These calculated values have been blurred a little, so none is exact.

The ΔE_seg (AlAs bulk → interface) that approximate HSE06 hybrid DFT assigns to In incorporated on Al or Ga sites at the AlAs/GaAs(001) heterojunction interface (sheet concentration of 1.56×10¹⁴ atoms/cm²) is about 0.01 eV.
Modelling NiSb(10-10) [P6_3/mmc] on top of AlSb(110) [F-43m] (remark: this method failed a lab check: a barrier's change between two metals on one substrate) with approximate r2SCAN+rVV10 with HSE06 band edges, one finds that the barrier height ΦBn is 1.33 eV.
Next is the interface of Ge on Si0.25Ge0.75(001) (remark: the alloy is an ordered stand-in), where approximate HSE06 hybrid DFT puts the conduction-band offset (Ge minus Si0.25Ge0.75) at 0.0 eV.
Approximate r2SCAN+rVV10 with HSE06 band edges puts the valence-band offset (ZrGeTe4 minus Sb2TeSe2) for a ZrGeTe4(010) [Cmc2_1]/Sb2TeSe2(0001) [R3m] junction at about 0.52 eV.
For the Si0.5Ge0.5/Si(111) heterojunction with Cu incorporated interstitially at the interface (sheet concentration of 1.95×10¹⁴ atoms/cm²) (remark: another sort of site lies lower; the alloy is an ordered stand-in), approximate r2SCAN meta-GGA gives the solute partitioning energy from silicon into Si0.5Ge0.5 as about 0.3 eV.
Note on the InAs/GaSb(001) heterojunction with an interfacial B_Ga defect (sheet concentration of 1.33×10¹⁴ atoms/cm²): relative energy for Ga-site substitution in the fourth GaSb atomic layer (main interface site = 0) with approximate HSE06 hybrid DFT is 0.05 eV.
Our approximate HSE06 + spin-orbit coupling estimate of the change in electron barrier height (ΔΦB,n) for the Se-on-Ge defect in atomic layer 5 (site 8, next to 1 Ge and 3 Si atoms) of the Si0.5Ge0.5/amorphous Ti0.50(Si,Ge)0.50 junction, wide sample 3 is about -0.68 eV.
If you need the (0/−2) CTL above the VBM for Ge_{Y}-Si_{Y} in cubic yttrium(III) oxide, approximate HSE06 hybrid DFT gives 5.04 eV.
For F_{O}-N_{i} in m-hafnium dioxide (remark: F_O–N_i(-2) can rearrange into a lower defect; F_O–N_i can rearrange into a lower defect; at or just beyond a band edge in HSE06), the (−2/−4) CTL above the VBM expected from approximate r2SCAN meta-GGA is about 5.09 eV.
Here the dopant energy in bulk Ge relative to bulk Si0.25Ge0.75 for As in place of Ge or Si at the interface of Ge on Si0.25Ge0.75(001) (1.59×10¹⁴ per cm²) (remark: the alloy is an ordered stand-in) is given by approximate r2SCAN meta-GGA as about 0.06 eV.
Evaluating the ideal work of separation (unrelaxed) for monolayer SnO on VTe2 with approximate r2SCAN+rVV10 gives about 0.6 J/m^2.
Our approximate HSE06 hybrid DFT estimate of the Eb (neutral defects, energy cost of separating the pair) for Hf on In's site next to Sn on In's site in bixbyite In2O3 (Ia-3) is -0.1 eV.
Approximate r2SCAN+rVV10 with HSE06 band edges puts the conduction-band offset (PtTeS minus MoSeS) for a bilayer with PtTeS on top of MoSeS at about -1.0 eV.
Here the Eb (neutral defects, energy cost of separating the pair) for F_{O}-H_{i} in zinc(II) oxide is given by approximate HSE06 hybrid DFT as about -0.30 eV.
For monolayer SnS on As(0001) (remark: this method failed a lab check: a barrier's change between two contacts, against spectra), approximate r2SCAN+rVV10 with HSE06 band edges gives the barrier height ΦBn as about 1.45 eV.
The entry for W-doped Ni at 700 K records the approximate r2SCAN meta-GGA minimum segregation energy as -0.17 eV.
